crystal  space group  theory  result
rhombohedral MgFeCoCu  R-3m, no. 166  ML-r²SCAN  plasma frequency 5.34 eV
trigonal La6Rh2Si  P-31m, no. 162  ML-r²SCAN  plasma frequency 2.41 eV
orthorhombic SrAg5As4  Immm, no. 71  ML-r2SCAN+rVV10  plasma frequency 3.30 eV
trigonal Pu2MnCrAg2O12  P-31c, no. 163  ML-r2SCAN+U  plasma frequency 1.03 eV
Ti19Ag8N7  Fm-3m  ML-r²SCAN  plasma frequency 1.75 eV
orthorhombic Ta3FeCo5Se2S12  Pmn2_1, no. 31  ML-r²SCAN  plasma frequency 0.59 eV
orthorhombic TaVNi2B2  Pmn2_1, no. 31  ML-r2SCAN, from the Fermi surface  ⟨ħω_p⟩ 2.32 eV
orthorhombic CeBaSn  Pnma, no. 62  ML-r²SCAN  plasma frequency 0.98 eV